These notes report only estimates from a machine-learned model of what the named methods would give, not calculations or measurements. Some random noise has been added.

Estimated HSE06 predicts the pair binding strength (energy by which the neutral pair lies below its separate neutral constituents) for the Nb_i defect and B occupying one Ge site side by side in SiGe, ordered as zinc blende (the real alloy is random) to be 1.2 eV.
In estimated HSE06, the binding energy (separated minus paired, all defects neutral) associated with a substitutional O atom and the Ni_Ge substitutional defect in adjacent positions in the Ge lattice is about 1.26 eV.
Result for the Zn4V cluster in germanium after capturing an extra Cr atom between lattice sites, estimated HSE06 level, interstitial binding energy (relative to the existing neutral cluster and a distant neutral interstitial, positive if bound): 2.08 eV.
Estimated HSE06 | a monovacancy with three Sb and one N substituted in its first shell in Ge (Fd-3m) | total binding energy (neutral cluster relative to all its separate neutral parts, positive if bound) | 6.2 eV
Estimated HSE06 binding energy (drop in energy from two distant neutral defects to one neutral pair) for SiGe, ordered as zinc blende (the real alloy is random) containing interstitial Fe and substitutional Cr on the Ge site as nearest neighbours: 2.0 eV.
If estimated HSE06 is used for substitutional In on the Ge site and the Pd_Si substitutional defect in adjacent positions in the SiGe, ordered as zinc blende (the real alloy is random) lattice, the resulting pairing energy (isolated neutral defects minus neutral pair, positive if bound) is 0.6 eV.
For the incremental binding energy (separate cluster and interstitial minus the combined complex, all neutral) of an interstitial Co atom trapped by a monovacancy with two C substituted in its first shell in Ge, estimated HSE06 yields 3.4 eV.
Going by estimated HSE06, the stepwise interstitial binding energy for one W atom in an interstitial position held at the Mg4V cluster in germanium (remark: all defects neutral) should be about 2.4 eV.
[estimated HSE06] The binding energy of the added interstitial for a dopant-vacancy complex of composition Se4V in germanium after capturing an extra Fe atom between lattice sites (remark: all defects neutral) is 1.28 eV.
According to estimated HSE06, the defect-pair binding energy (all species neutral, positive for attraction) for substitutional Na in the first coordination shell of H on the Ge sublattice in Ge (Fd-3m) equals 2.1 eV.
Applied to the first-neighbour pair formed by interstitial B and a single Ba atom replacing Ge in SiGe, estimated HSE06 gives the neutral-pair binding energy as about 3.2 eV.
For substitutional As on the Si site paired with interstitial Ta at nearest-neighbour distance in Si, estimated HSE06 gives the pair stabilization energy (energy saved by combining two neutral defects into a neutral complex) as 0.4 eV.
Estimated neutral-pair binding energy for the nearest-neighbour pair of Y occupying one Ge site and one Co atom in an interstitial position in Ge (Fd-3m) (estimated HSE06): about 2.01 eV.
Method: estimated HSE06; property: defect binding energy (pair and separate parts all uncharged, positive means bound); structure: the nearest-neighbour configuration of the Mn-on-Ge substitution and the Au_Ge substitutional defect in SiGe; value: 0.6 eV.
According to estimated HSE06, the binding energy of the added interstitial for the Mo_i defect held at a vacancy whose nearest neighbours include four Ge in silicon (remark: all defects neutral) equals 2.28 eV.
The estimated HSE06 number for the interstitial detachment energy (cost of moving the added interstitial far from the cluster, all species neutral) of interstitial Ru held at the vacancy-dopant cluster Sb3V in silicon is 1.8 eV.
